Source of all values: a machine-learned model estimating the named method's output, not calculations or measurements. Some random noise has been added.

The value we adopt for the surrogate hybrid DFT (HSE06) E_b (neutral defects, isolated defects minus complex) of Au on the Si site next to vanadium on the Si site in zinc blende Si0.5Ge0.5 (alloy in an ordered configuration) is about 0.97 eV.
In the case of Pt (111) in contact with In₂O₃ (11-20) (corundum structure) across an interface containing a sheet density of 1.2e15 Ti atoms per cm² (remark: this method failed a lab check: a work of adhesion's change between two substrates), the film-substrate work of separation (including relaxation, with the impurity remaining on the surface where it is more stable) from surrogate r2SCAN+rVV10 is 4.5 J m-2.
Surrogate hybrid DFT (HSE06) binding energy of the added interstitial for the vacancy-dopant cluster SeV in germanium after capturing the F interstitial (remark: all defects neutral): 2.0 eV.
Entry for the Ta_i defect sitting between the ErSi (CrB type) film and the Ge (110) surface (remark: an idealized interface): surrogate DFT (r2SCAN) segregation energy (energy change on moving the dopant from inside the semiconductor to its most stable interface site) = -3.4 eV.
The surrogate hybrid DFT (HSE06) value of the binding energy Eb (neutral defects, positive if bound) for Ag on Si's site next to interstitial O in ZrSiO4 (I41/amd) is 0.6 eV.
Surrogate hybrid DFT (HSE06) pairing energy (neutral pair from neutral constituents, positive means attraction) for Hf at an interstitial site complexed with Hf at an interstitial site (Hf$_\text{i}$–Hf$_\text{i}$) in anatase TiO$_{2}$ (I4$_{1}$/amd): about -0.27 eV.
Question: For the Au (001)/V-ended VB₂ (0001) (aluminium diboride type) interface with 11.9 atoms/nm² of N (remark: not checked against measurements), what is the separation energy per unit area (after relaxation, impurity kept on the side that minimizes the energy) in surrogate DFT (r2SCAN)? Answer: 1.0 J m-2.
System: the Pd (001)/HfO₂ (210) (polar orthorhombic hafnia structure) junction incorporating H at 0.25 monolayer coverage (remark: not checked against measurements); functional: surrogate DFT (r2SCAN); interfacial work of separation (both surfaces relaxed, impurity retained by the one that binds it more strongly): 1.1 J m-2.
At the surrogate hybrid DFT (HSE06) level, the E_bind for neutral pair from neutral constituents (energy released on pairing) for an Ag–Ru defect pair (Ag_Ge–Ru_Si) in zinc-blende GeSi (an ordered alloy) is 0.3 eV.
In the case of the Nb (110)/TiN (110) (rock salt type) interface after the addition of 2.3e14 Mg atoms per square centimetre (remark: this method has passed no lab check, and failed one on pairs that react), the relaxed work of separation from surrogate r2SCAN+rVV10 is 3.30 J m-2.
The surrogate r2SCAN+rVV10 relaxed separation work for Ir (001) in contact with IrO₂ (110) (rutile type) across an interface containing an amount of O equivalent to 0.73 ML (remark: this method has passed no lab check, and failed one on pairs that react) is 1.2 J m-2.
If you need the E_b (neutral pair from neutral constituents, positive means attraction) for the niobium-platinum pair (Nb_Si–Pt_i) in zinc-blende SiGe (F-43m, long-range-ordered alloy), surrogate hybrid DFT (HSE06) gives about 2.5 eV.
Estimated relaxed work of separation (cost per unit area of detaching the film, with the impurity on the more favourable face) for Mo (110) in contact with TaN-ended Ta₂N (11-21) (ε-Fe2N type) across an interface containing 0.31 ML of N (remark: not checked against measurements) (surrogate DFT (r2SCAN)): about 3.98 J m-2.
For the binding energy E_b for neutral defects (positive if bound) of Pd_i-Na_Ge in diamond-cubic germanium, surrogate hybrid DFT (HSE06) yields about 2.2 eV.
